Machine-learning estimates, not calculations

At the ML-estimated hybrid DFT (HSE06) level, S on O's site next to interstitial H in rutile SnO2 in P42/mnm shows a pairing energy for neutral defects (energy cost of separating the pair) of 0.16 eV.
According to ML-hybrid DFT (HSE06), a defect pair of a N substitutional and a Be substitutional in Ge has a pairing energy for Be_Ge′′ + N_Ge• ⇌ (Be_Ge–N_Ge)′ (energy cost of separating the pair) of 1.03 eV.
According to ML-hybrid DFT (HSE06), a defect pair of a Se substitutional on O and a Ge substitutional on Ga in beta-Ga₂O₃ has a pairing energy for Fermi energy at mid-gap (energy cost of separating the pair) of -0.07 eV.
According to ML-estimated hybrid DFT (HSE06), W on Zr's site next to Y on Zr's site in monoclinic ZrO2 in P21/c has a pairing energy for W_Zr× + Y_Zr′ ⇌ (W_Zr–Y_Zr)′ (energy cost of separating the pair) of 0.11 eV.